Compound & Theory & Remark & Elastic modulus (E) [GPa] \\
\hline
amorphous B34C66 at 2.981 g/cm³ & ML-r²SCAN+rVV10 & a learned potential made the glass & 582 \\
amorphous Zr37Co35La28 oxide & ML-r²SCAN+rVV10 & a learned potential made the glass & 102 \\
amorphous Ti64Zr19Al17 (at.%) & ML-r²SCAN & a learned potential made the glass; the modulus is about 15% above a fully relaxed glass's & 95 \\
amorphous Ta2O5–ZrO2–ZnO (51.5 mol% Ta2O5, 42.4 mol% ZrO2, 6.1 mol% ZnO) & ML-r²SCAN+rVV10 & a learned potential made the glass & 103 \\